Predictions of a model fitted to DFT for materials that may not exist (not first-principles results)

We ran ML-DD-RSH-CAM on a Fe<sub>Li</sub> center in CLi<sub>2</sub>N<sub>2</sub> (I4/mmm) (remark: further charges may be stable) and found that its transition level above valence band (+1/0) is 4.79 eV.
When P vacancy in Sn2PRhS4 (P213) is calculated with ML-HSE (remark: further charges may be stable), the transition level above valence band (+1/0) is 0.72 eV.
When an O<sub>i</sub> center in FeNaO<sub>2</sub> (P31c) is calculated with ML-r2SCAN with HSE06 band edges (remark: further charges may be stable), the transition level above valence band (+1/0) is 0.79 eV.
We ran ML-HSE on a Sb<sub>i</sub> center in Co<sub>3</sub>Sb<sub>4</sub>Y<sub>3</sub> (I-43d) (remark: further charges may be stable) and found that its transition level above valence band (+1/0) is 0.70 eV.
When a N<sub>O</sub> center in BaO<sub>7</sub>Si<sub>2</sub>Zn<sub>2</sub> (Cmcm) is calculated with ML-r2SCAN with HSE06 band edges (remark: further charges may be stable), the transition level above valence band (+1/0) is 0.63 eV.
When a N<sub>O</sub> center in O<sub>2</sub>Sn (Pbcn) is calculated with ML-HSE (remark: further charges may be stable), the transition level above valence band (+1/0) is 1.23 eV.
We ran ML-r2SCAN with HSE06 band edges on a C<sub>O</sub> center in AlO<sub>4</sub>W (C2/m) (remark: further charges may be stable) and found that its transition level above valence band (+1/0) is 1.27 eV.
When a H<sub>i</sub> center in MoO<sub>3</sub> (Pna2<sub>1</sub>) is calculated with ML-r2SCAN with HSE06 band edges (remark: further charges may be stable), the transition level above valence band (+1/0) is 2.94 eV.